{"formula": "Y2C–AlGaN2 (000-1) interface", "xc": "ML-r2SCAN with HSE06 band edges", "remark": "this method failed a lab check", "n-type SBH [eV]": 1.56}
{"formula": "Ge8 K2 S6 Se5", "sg": "#7", "xc": "ML-r2SCAN", "electron effective mass [m0]": 0.81}
{"formula": "rubidium potassium indium iodide Rb3KIn2I6", "sg": "#12", "xc": "ML-r2SCAN+rVV10", "hole effective mass mp* [m0]": 5.0}
{"formula": "V3Mg on amorphous HfO2", "xc": "ML-r2SCAN", "remark": "a learned potential made the glass; this method failed a lab check", "eWF [eV]": 3.38}